Estimated by a model fitted to DFT

Crystal; Symmetry; Case; Functional; Result
HfZrO4; Pc; substitutional aluminum on the zirconium sublattice next to titanium at a zirconium site, an ordered alloy; surrogate HSE06; fixed-charge binding energy (q = -3) -0.14 eV
4H-SiC; -; Al replacing a C atom next to As replacing a Si atom; estimated HSE06; binding energy of the pair in charge state 0 1.18 eV
low quartz (SiO2); -; Be substituting for Si next to Te substituting for O; ML-estimated HSE06; energy released by the reaction Be_Si(-2) + Te_O(0) → Be_Si–Te_O(-2) 0.97 eV
crystalline InGaZnO4, with Ga and Zn ordered in rows; -; nearest-neighbor pair of a V_Ga vacancy and a Ga_Zn substitution; ML-HSE06; binding energy (positive if they attract) (Fermi level at mid-gap) 0.78 eV